Estimated by a model fitted to DFT

ML-r²SCAN+rVV10 run on Mg (0001) with a Pt3Si (10-1) overlayer finished: work of separation (WoS) = 2.97 J/m^2
ML-r²SCAN+rVV10 run on Li2AgSb (110) with a ZrB2 (10-11) overlayer (remark: this method failed a lab check: work of separation) finished: work of separation (WoS) = 1.86 J/m^2
ML-r²SCAN+rVV10 run on Fm-3m Ag(111) on R-3m Sb2Te3(0001) (remark: this method failed a lab check: work of separation) finished: work of separation (WoS) = 0.82 J/m^2
ML-r²SCAN+rVV10 run on P6/mmm LaGa2(10-12) on Fm-3m LaP(100) (remark: this method failed a lab check: work of separation) finished: work of separation (WoS) = 1.36 J/m^2
ML-r²SCAN+rVV10 run on R32 Ni3Se2(10-11) on P63/mmc Ti2InN(0001) finished: work of separation (WoS) = 3.54 J/m^2
ML-r²SCAN+rVV10 run on CaTi2O4 (021) with a FePt (101) overlayer finished: work of separation (WoS) = 3.36 J/m^2
ML-r²SCAN+rVV10 run on GaP (110) with an Ac (100) overlayer (remark: this method failed a lab check: work of separation) finished: work of separation (WoS) = 1.79 J/m^2
ML-r²SCAN+rVV10 run on Cr (110) deposited on MgF2 (100) (rutile type) (remark: this method failed a lab check: a work of adhesion's change between two substrates) finished: interfacial cleavage energy = 0.59 J/m^2